Estimates, from a fitted model

# ML-estimated band-gap energy [eV]; ML-estimated average atomic volume [Å³]; ML-estimated enthalpy of formation [eV/atom]
Cu2.1Mn0.255Co0.765Ge0.77Si0.2Se4, 1.37, 21.3, -0.35
CuGa0.77In0.23S2, 2.13, 19.36, -0.71
AgNdSe0.04O1.96, 3.32, 18.11, -2.37
F3Ho3O6W (P63/m), 4.02, 12.30, -3.57
Cu2GaLiO4, 1.89, 10.19, -1.55
Pb0.9Ag0.1Se, 0.39, 28.0, -0.47
Mn0.96Fe0.04O, 3.68, 11.10, -1.98
Hg2I8PdTl2, 1.84, 37.6, -0.43
NaO7Pb2Si2, 4.08, 14.68, -2.32
K6Zn3Sn3Ge4Te16, 0.91, 32.8, -0.56
Na2Se6Si2Zn, 2.96, 25.3, -0.88
AlHo3S6, 2.99, 22.2, -2.10
CsLiSe0.25S0.75O4, 6.38, 16.65, -2.02
Ge2In3S13Tm3, 2.44, 22.2, -1.22
Cu3Te2Au, 0.61, 20.0, -0.12
BBaCsS3, 3.55, 29.3, -1.55
Lu0.36Tm0.64PO4, 8.28, 11.72, -3.38
Nb0.5In0.5Cu3Se4, 1.41, 22.2, -0.47
O3SbZr, 3.00, 16.45, -2.65
RbSc0.3W1.7O6, 3.49, 14.99, -2.41
MoS0.03Se1.97, 1.47, 20.1, -0.80
Ag3CsNd2Se5 (Cmcm), 1.79, 27.0, -1.29
Ag3HO4Te, 2.63, 14.10, -0.65
CsCa0.98Tm0.02Cl2.56Br0.44 (Pm-3m), 7.76, 32.4, -2.61
O8VZn3, 2.81, 12.55, -1.48
B2CdS8Sr4, 3.09, 23.0, -1.58
W0.85Mo0.15O3, 2.68, 13.88, -2.15
Na2Cd0.2Zn0.8Ge2S6, 2.97, 23.2, -0.84
BiGePRh2Se4, 0.82, 21.2, -0.47
Rb2AgBiCl6, 2.67, 30.5, -1.48
Ba1.94Zn0.06S3, 2.55, 28.7, -1.90
C6MgN6Na4O6, 4.94, 12.89, -1.04